{"formula": "CGeTi2", "sg": "No. 23", "case": "(0 1 0) surface plane", "xc": "ML-BEEF-vdW, on RPBE's structures", "E_ads of CO (BEEF-vdW) [eV]": -1.4}
{"formula": "PtRh4Y5", "sg": "No. 123", "case": "(1 0 1) surface plane", "xc": "an ML model of the study of adsorption in HSE06+D4 (starting from r2SCAN's structures)", "energy change on fluorine adsorption using the HSE06 hybrid functional with Grimme's D4 dispersion [eV]": -2.7}
{"formula": "Ag2Cu", "sg": "No. 139", "case": "(1 1 2) surface plane", "xc": "an ML model of the study of adsorption in HSE06+D4 (starting from r2SCAN's structures)", "energy change on hydrogen adsorption using the HSE06 hybrid functional with Grimme's D4 dispersion [eV]": -0.1}
{"formula": "AgAlMg2Se4", "sg": "No. 121", "case": "(1 0 2) surface plane", "xc": "ML-r2SCAN", "E_ads of H2O (r2SCAN) [eV]": -1.2}
{"formula": "C6ScV4", "sg": "No. 63", "case": "(0 0 1) surface plane", "xc": "an ML model of the study of adsorption in HSE06 (starting from r2SCAN's structures)", "CO adsorption energy (HSE06) [eV]": -1.6}
{"formula": "AuIr3", "sg": "No. 221", "case": "(1 1 1) surface plane", "xc": "ML-RPBE", "adsorption energy of atomic hydrogen at the GGA-RPBE level [eV]": -0.3}
{"formula": "Sr3BiP", "sg": "P21/c", "case": "(011) surface", "xc": "ML-r2SCAN", "E_ads of CH3 (r2SCAN) [eV]": 0.5}
{"formula": "AlCu2Lu2", "sg": "No. 127", "case": "(2 1 1) surface plane", "xc": "ML-RPBE", "adsorption energy of atomic oxygen at the GGA-RPBE level [eV]": -2.6}
{"formula": "Li3S3Y", "sg": "No. 148", "case": "(01-12) surface plane", "xc": "ML-RPBE", "adsorption energy of atomic hydrogen at the GGA-RPBE level [eV]": 1.5}
{"formula": "GaN2V4Zn", "sg": "No. 187", "case": "(10-11) surface plane", "xc": "ML-RPBE", "adsorption energy of atomic nitrogen at the GGA-RPBE level [eV]": -1.4}
{"formula": "Zn3Ir", "sg": "Fm-3m", "case": "(331) surface", "xc": "ML-RPBE", "RPBE Ead(CO) [eV]": -1.3}
{"formula": "Cu4K2O3", "sg": "No. 139", "case": "(0 0 1) surface plane", "xc": "ML-r2SCAN", "E_ads of NH3 (r2SCAN) [eV]": -0.7}
{"formula": "Mo8O24Sr", "sg": "No. 200", "case": "(3 2 1) surface plane", "xc": "ML-RPBE", "adsorption energy of atomic chlorine at the GGA-RPBE level [eV]": -0.4}
{"formula": "FeGe5", "sg": "No. 65", "case": "(1 3 1) surface plane", "xc": "ML-RPBE", "adsorption energy of atomic hydrogen at the GGA-RPBE level [eV]": 0.1}
{"formula": "Fe2Sn6TlY3", "sg": "No. 65", "case": "(1 5 1) surface plane", "xc": "ML-RPBE", "adsorption energy of atomic hydrogen at the GGA-RPBE level [eV]": -0.4}
{"formula": "MgCu3", "sg": "Pm-3m", "case": "(111) surface", "xc": "ML-BEEF-vdW, on RPBE's structures", "E_ads(H) from BEEF-vdW [eV]": -0.3}
{"formula": "Fe2MnNi9", "sg": "No. 123", "case": "(1 1 1) surface plane", "xc": "ML-r2SCAN", "r2SCAN-calculated sulfur adsorption energy ΔE_S [eV]": -2.2}
{"formula": "Bi2O5Ti", "sg": "No. 12", "case": "(2 0 -1) surface plane", "xc": "ML-RPBE", "adsorption energy of atomic oxygen at the GGA-RPBE level [eV]": 2.9}
{"formula": "HfMoV2", "sg": "No. 15", "case": "(1 1 0) surface plane", "xc": "an ML model of the study of adsorption in HSE06 (starting from r2SCAN's structures)", "E_ads(S) from HSE06 [eV]": -3.5}
{"formula": "GeNiV", "sg": "No. 62", "case": "(1 1 1) surface plane", "xc": "ML-RPBE", "RPBE Ead(OH) [eV]": -0.9}
{"formula": "Cu2IrMn3", "sg": "No. 12", "case": "(1 0 -1) surface plane", "xc": "ML-BEEF-vdW, on RPBE's structures", "E_ads of CO (BEEF-vdW) [eV]": -1.6}
{"formula": "CrGaO3", "sg": "No. 15", "case": "(1 0 0) surface plane", "xc": "ML-RPBE", "adsorption energy of atomic oxygen at the GGA-RPBE level [eV]": 3.1}
{"formula": "RhCoSn", "sg": "P-62m", "case": "(10-10) surface", "xc": "ML-RPBE", "adsorption energy of atomic hydrogen at the GGA-RPBE level [eV]": -0.4}
{"formula": "PrAu3B", "sg": "P4mm", "case": "(111) surface", "xc": "ML-RPBE", "adsorption energy of atomic sulfur at the GGA-RPBE level [eV]": -1.5}